amorphous Ga76Ta20Lu4 oxide; ML-r2SCAN with HSE06's shift (remark: a learned potential made the glass; this method failed a lab check); predicted Tauc gap: 4.38 eV
amorphous Ge38Ga25Se37; ML-r2SCAN with HSE06's shift (remark: a learned potential made the glass; this method failed a lab check); predicted Tauc gap: 0.86 eV
a-Zr–La–O (25.2 at.% Zr, 9.8 at.% La and 65 at.% O); ML-r2SCAN with HSE06's shift (remark: a learned potential made the glass; this method failed a lab check); predicted Tauc gap: 5.18 eV
a-Al–Hf–Y–O (13.8 at.% Al, 13.4 at.% Hf, 10.1 at.% Y and 62.7 at.% O); ML-r2SCAN with HSE06's shift (remark: a learned potential made the glass; this method failed a lab check); predicted Tauc gap: 5.70 eV